Machine-learning estimates, not calculations

diamond-cubic germanium, In–Si complex (In(Ge)–Si(Ge)) by ML-estimated HSE06 => pairing energy (positive if bound) for E_F at the VBM 0 eV
monoclinic hafnium oxide, Al–Lu complex (Al(Hf)–Lu(Hf)) by ML-predicted HSE06 => pairing energy (positive if bound) for (Al(Hf)–Lu(Hf))[2-] from Al(Hf)[1-] + Lu(Hf)[1-] -0.01 eV